# Machine-learning estimates for real and hypothetical materials (not calculations)

[ML-r2SCAN] tetragonal Sr3MgInSi2Au22 (P-4m2, #115): plasmonic FOM (−Re ε/Im ε) at 633 nm = 0.86
[ML-r2SCAN] monoclinic Au-Zn-Mg compound Au6Zn2Mg (C2/m, #12): plasmonic FOM (−Re ε/Im ε) at 633 nm = 1.78
[ML-r2SCAN] tetragonal Cr-Ni-Rh compound CrNi2Rh (P4/mmm, #123): plasmonic FOM (−Re ε/Im ε) at 633 nm = 0.16
[ML-r2SCAN] cubic CaPt4Si12 (calcium platinum silicide) (Im-3, #204): plasmonic FOM (−Re ε/Im ε) at 633 nm = 0.34